{"compound": "YNdGe4", "space_group": "I-4m2", "method": "ML-r2SCAN meta-GGA", "remark": "4f levels left out", "estimated VBM–CBM gap [eV]": 0.00}
{"compound": "Co2NiPt", "space_group": "Cm", "method": "ML-HSE06 hybrid DFT", "estimated VBM–CBM gap [eV]": 0.00}
{"compound": "Bi4O4S3", "space_group": "Cmcm", "system": "Sn on Bi's site", "method": "an ML model of the study of a defect (r2SCAN, against HSE06's band edges)", "remark": "further charges may be stable", "defect formation enthalpy at mid-gap E_F under the growth conditions most favourable to the defect [eV]": 1.30}
{"compound": "(21̄1̄3) trigonal B₂Ca₇ surface", "space_group": "P31m", "method": "ML-r2SCAN meta-GGA", "WF [eV]": 2.86}
{"compound": "CaMg₂As₂(0001) with a Mg₂Sn(111) overlayer", "method": "ML-r2SCAN+rVV10 with HSE06 band edges", "valence band offset E_v(Mg₂Sn) − E_v(CaMg₂As₂) [eV]": 0.92}
{"compound": "orthorhombic silicon diarsenide", "space_group": "Pbam", "method": "ML-r2SCAN and r2SCAN+rVV10", "low-frequency dielectric constant": 10.7}
{"compound": "SrTiO₃(100) with a Nb₂O₅(100) overlayer, coincidence cell 2", "method": "ML-r2SCAN+rVV10 with HSE06 band edges", "valence band offset E_v(Nb₂O₅) − E_v(SrTiO₃) [eV]": -0.39}
{"compound": "triclinic Au₃GePb₃Te", "space_group": "P1̄", "method": "ML-r2SCAN+rVV10", "bulk modulus B_0 [GPa]": 55}
{"compound": "triclinic Al₄B₄O₁₄SnSr", "space_group": "P1̄", "method": "ML-r2SCAN meta-GGA", "average LTC at 300 K excluding isotope scattering, from r2SCAN Boltzmann transport calculations [W m-1 K-1]": 2.28}
{"compound": "amorphous Ge₁₁Se₁₉Te₇₀", "method": "ML-r2SCAN with HSE06's shift", "remark": "a learned potential made the glass; this method failed a lab check", "estimated optical band gap E_g from the Tauc plot [eV]": 0.68}
{"compound": "CaZrO₃–KNbO₃ heterointerface, pseudomorphic on AgTa₀.₇₅Nb₀.₂₅O₃(001)", "method": "an ML model of a dielectric-dependent hybrid with spin–orbit coupling", "remark": "this method failed a lab check", "conduction band offset E_c(KNbO₃) − E_c(CaZrO₃) [eV]": -2.91}
{"compound": "trigonal N₂H₄·H₂O", "space_group": "P3₁21", "system": "H–N antisite pair, charge: 0", "method": "ML-r2SCAN meta-GGA", "energy cost of swapping two nearby atoms [eV]": 0.69}
{"compound": "Rh(111) on Sr-ended SrHfO3(101) (orthorhombic perovskite structure)", "method": "ML-r2SCAN+rVV10", "remark": "this method failed a lab check", "ideal work of separation [J m⁻²]": 1.14}
{"compound": "orthorhombic C₂₀Hf₁₉", "space_group": "Pmmm", "method": "ML-r2SCAN meta-GGA", "formation energy from the elements [eV per atom]": -0.99}
{"compound": "orthorhombic magnesium chloride diammoniate", "space_group": "Pnma", "method": "ML-r2SCAN+rVV10", "electron band mass [m_0]": 0.43}
{"compound": "triclinic Ba₃Ga₄O₉", "space_group": "P1̄", "method": "ML-r2SCAN meta-GGA", "remark": "without LO-TO splitting", "highest-frequency Γ mode without LO–TO splitting [cm-1]": 751}